{"formula": "AlLiMnO4", "sg": "Imma, no. 74", "xc": "ML-r2SCAN+U", "spacing of the two lowest conduction bands in the spin channel of the CBM [eV]": 0.0}
{"formula": "MnSbO2F6", "sg": "P-1", "xc": "ML-r2SCAN+U+rVV10", "spacing of the two lowest conduction bands in the spin channel of the CBM [eV]": 0.5}